CsZnBi (Cmcm), vacancy on the Zn sublattice
functional: ML-r²SCAN+rVV10 with HSE06 band edges
remark: further charges may be stable
E(+/0) - E_VBM: 0.05 eV

ZnAl₂SiP₄ (I4̄2m), vacancy on the P sublattice
functional: ML-DD-RSH-CAM
remark: further charges may be stable
E(+/0) - E_VBM: 1.40 eV